# Output of a DFT surrogate for possibly hypothetical materials (not calculations)

formula  symmetry  method  lowest unscreened intraband plasma energy over electric-field directions [eV]
Al2 Sc3 Y1  P4/mmm, No. 123  ML-DFT (r2SCAN)  2.38
Ag1 As4 P1 Zr9  P4/mnc, No. 128  ML-DFT (r2SCAN)  1.76
Rh2PdSi3  P-62m  ML-DFT (r2SCAN)  3.27
La6 P2 S3 Sb1  C2/m, No. 12  ML-r2SCAN+rVV10  3.18
Au1 Ge5 Pt1 Rh12 Zn5  Cmm2, No. 35  ML-DFT (r2SCAN)  2.73
Bi2 Ca2 Mg4 Sr1  Ima2, No. 46  ML-r2SCAN+rVV10  1.72
Ag1 Ba1 Tl3  I4mm, No. 107  ML-DFT (r2SCAN)  3.76
Bi1 Gd1 Sr1  I4/mmm, No. 139  ML-DFT (r2SCAN)  0.78
Al4 Ir4 Pd1  P1̄, No. 2  ML-DFT (r2SCAN)  3.17
Ca6 Ga3 Ge1 Pd5 Sr1  P2₁/m, No. 11  ML-DFT (r2SCAN)  1.56
Ag2 Cu4 Ir4 Nb1 Zr2  I4̄m2, No. 119  ML-DFT (r2SCAN)  2.72
Au1 Pt1 Rh1 S13 V8  R3m, No. 160  ML-DFT (r2SCAN)  1.12
Be2 Hf1 La2  Immm, No. 71  ML-DFT (r2SCAN)  2.95
Ag15 Au4 Cu27 Mg16  P3̄m1, No. 164  ML-DFT (r2SCAN)  6.88
Ca1 Sb3 Yb2 Zr3  I4/mmm, No. 139  ML-r2SCAN+rVV10  1.19
Fe4 Tc1  Fmmm, No. 69  ML-DFT (r2SCAN)  3.72